Estimates, from a fitted model

# ML-estimated modulus of rigidity [gigapascals]; ML-estimated melting point [K]
Nb3SbN2: 94, 2046
Ge0.59Li0.03Mg1.97Sn0.41: 39.5, 1206
ZrSMn: 75, 1915
NbP0.855Si0.095: 106, 2198
Zr2Y2O7: 92, 2538
Be2Si0.94Pb0.06O4: 95, 1893
P63/mmc MgPt2: 62, 1805
Ba0.92Ni4Sb10.02Sn1.98: 42.1, 1096
Ag2MoO3: 29.9, 1216
Lu4TbIn8: 31.1, 1444
AgTiPt2Sb2: 35.4, 1252
Zr0.5Mo0.5Br3.23: 7.8, 761
SrPtO3: 64, 1716
Sm2Hf2O7: 94, 2625
Zr2GeSi: 86, 2301
P63/mmc LiTi6Ga4Si: 69, 1621
P63/mmc Ti2CoN: 99, 1955
Ca3AlN: 33.6, 1332
PrHfRu11: 95, 2047
MnAsGe: 41.1, 1001
P63/mmc Ag0.9Ge0.1: 24.9, 1011
Eu3InO6: 57, 2201
Cs6AlSiC4: 7.2, 878
Ba0.04Na4Pb0.96O4: 22.8, 1097